Estimated by a model fitted to DFT

| formula | theory | work of separation (WoS) [J m⁻²] |
|---|---|---|
| CdSe (100) (F-43m) deposited on ZnTe (100) (F-43m) | ML-estimated r2SCAN+rVV10 | 1.41 |
| Ti5Si3 (10-11) (P63/mcm) deposited on LaCu2 (10-10) (P6/mmm) | ML-estimated r2SCAN+rVV10 | 3.43 |